Estimated by a model fitted to DFT

ML-estimated HSE06 run on Si-I, complex of Ag at a site normally held by Si and interstitial Be at nearest-neighbour separation finished: binding energy for Ag_Si(0) + Be_i(+1) → Ag_Si–Be_i(+1) = 1.45 eV
ML-predicted HSE06 run on cubic Y2O3, B at a site normally held by Y with H at an interstitial site as its nearest neighbour finished: E_B (neutral) = 1.55 eV
ML-predicted HSE06 run on Hf0.5Zr0.5O2 in hafnia's polar orthorhombic form, with Hf and Zr in alternate (001) planes, 1NN complex of an extra O atom between lattice sites with one Y atom in place of a host Zr atom finished: binding energy associated with Y_Zr(0) + O_i(+2) → Y_Zr–O_i(+2) = 0.69 eV
estimated HSE06 run on alpha-Al2O3, complex of Na on the Al site and interstitial Na finished: pair binding energy (Na_Al(0) + Na_i(+1) → Na_Al–Na_i(+1)) = 0.68 eV
ML-estimated HSE06 run on cubic Sc2O3 (Ia-3), Ag_Sc-F_O complex finished: energy released by the reaction Ag_Sc(-1) + F_O(+1) → Ag_Sc–F_O(0) = 0.78 eV
ML-estimated HSE06 run on rutile SnO2, first-neighbour pair formed by the B-on-Sn substitution and the S_O substitutional defect finished: reaction energy gain for B_Sn(-1) + S_O(+4) → B_Sn–S_O(+3) = 4.14 eV
ML-predicted HSE06 run on bixbyite In2O3, Mo on In's site next to Mo on In's site (remark: shallow levels aren't counted) finished: +5/+4 level, VBM-referenced = 0.84 eV
surrogate hybrid DFT (HSE06) run on beta-silicon nitride, complex formed by an O-on-N substitution and vanadium in an interstitial position finished: binding energy of the complex (O(N) (q = -1) + vanadiumᵢ (q = -1) → (O(N)–vanadiumᵢ) (q = -2), energy released on pairing) = 2.08 eV